Output of a DFT surrogate for materials that may not exist (not first-principles results).

Task: estimate the ML-r2SCAN+rVV10 result for the titanium nitride (001)–lithium aluminate (100) interface (remark: this method failed a lab check).
Answer: interfacial work of separation 0.74 J/m^2

Task: estimate the ML-r²SCAN result for SiIr2F10 (#107).
Answer: bulk modulus B0 52 GPa

Task: estimate the ML-r2SCAN+rVV10 result for amorphous Fe61Hf39 oxynitride with 21% N (remark: a learned potential made the glass).
Answer: ρ 7.49 g/cm³

Q: What does ML-r2SCAN+rVV10 give for amorphous Ta59C37N4 at 2.515 g/cm³ (remark: a learned potential made the glass)?
A: The E-modulus is 289 GPa.